Estimated by a model fitted to DFT

| crystal | case | theory | binding energy (positive if they attract) (Fermi level at the conduction band's bottom) [eV] |
|---|---|---|---|
| cubic diamond (carbon) | S_C-Ti_C associate | ML-estimated hybrid DFT (HSE06) | 2.09 |